{"formula": "Td-MoTe2/ML WSi2N4 junction", "xc": "ML-r2SCAN+rVV10", "Wad (unrelaxed) [J/m²]": 0.3}
{"formula": "W (110)/ML ZrSe3 junction", "xc": "ML-r2SCAN+rVV10", "Wad (unrelaxed) [J/m²]": 3.3}
{"formula": "TiSe2/ML MoTe2 junction", "xc": "ML-r2SCAN+rVV10", "Wad (unrelaxed) [J/m²]": 0.3}
{"formula": "RhTe2/ML GeS junction", "xc": "ML-r2SCAN+rVV10", "Wad (unrelaxed) [J/m²]": 0.3}
{"formula": "monolayer BiOCl on PdBi2", "xc": "ML-r2SCAN+rVV10", "Wad (unrelaxed) [J/m²]": 0.3}
{"formula": "monolayer WSSe (Se side down) on CoSi2(110)", "xc": "ML-r2SCAN+rVV10", "Wad (unrelaxed) [J/m²]": 0.5}
{"formula": "TiTe2/ML BiOBr junction", "xc": "ML-r2SCAN+rVV10", "Wad (unrelaxed) [J/m²]": 0.2}
{"formula": "Cu (100)/ML SnS2 junction", "xc": "ML-r2SCAN+rVV10", "Wad (unrelaxed) [J/m²]": 3.9}
{"formula": "Pt (111)/ML PdSe2 junction", "xc": "ML-r2SCAN+rVV10", "Wad (unrelaxed) [J/m²]": 1.8}
{"formula": "NiSi2 (111)/ML arsenene junction", "xc": "ML-r2SCAN+rVV10", "Wad (unrelaxed) [J/m²]": 0.7}
{"formula": "Mg (0001)/ML Sb2Te3 junction", "xc": "ML-r2SCAN+rVV10", "Wad (unrelaxed) [J/m²]": 0.8}
{"formula": "monolayer SnO on CoSi2(111)", "xc": "ML-r2SCAN+rVV10", "Wad (unrelaxed) [J/m²]": 1.2}
{"formula": "CoSi2 (110)/ML ZrSe2 junction", "xc": "ML-r2SCAN+rVV10", "Wad (unrelaxed) [J/m²]": 0.8}
{"formula": "CuZn (110)/ML ZrSe2 junction", "xc": "ML-r2SCAN+rVV10", "Wad (unrelaxed) [J/m²]": 0.7}
{"formula": "Cu (110)/ML Bi2Se3 junction", "xc": "ML-r2SCAN+rVV10", "Wad (unrelaxed) [J/m²]": 1.6}
{"formula": "monolayer GaSe on 1T-TaS2", "xc": "ML-r2SCAN+rVV10", "Wad (unrelaxed) [J/m²]": 0.3}
{"formula": "VSe2/ML ZrS2 junction", "xc": "ML-r2SCAN+rVV10", "Wad (unrelaxed) [J/m²]": 0.3}
{"formula": "PtTe2/ML WSSe (S side down) junction", "xc": "ML-r2SCAN+rVV10", "Wad (unrelaxed) [J/m²]": 0.3}
{"formula": "monolayer PtTe2 on HfN(100)", "xc": "ML-r2SCAN+rVV10", "Wad (unrelaxed) [J/m²]": 1.6}
{"formula": "monolayer SnSe on Y(10-10)", "xc": "ML-r2SCAN+rVV10", "Wad (unrelaxed) [J/m²]": 4.1}
{"formula": "monolayer h-BN on NbC(100)", "xc": "ML-r2SCAN+rVV10", "Wad (unrelaxed) [J/m²]": 0.4}
{"formula": "Sc (0001)/ML Bi2Te3 junction", "xc": "ML-r2SCAN+rVV10", "Wad (unrelaxed) [J/m²]": 3.7}
{"formula": "Cu (110)/ML SnSe2 junction", "xc": "ML-r2SCAN+rVV10", "Wad (unrelaxed) [J/m²]": 3.7}
{"formula": "monolayer WSSe (S side down) on Hf(10-10)", "xc": "ML-r2SCAN+rVV10", "Wad (unrelaxed) [J/m²]": 3.3}